Surrogate-model predictions

ML-estimated DFT (r2SCAN) run on zincblende ZnSe, Br interstitial migration, q = +1 finished: migration barrier = 0.58 eV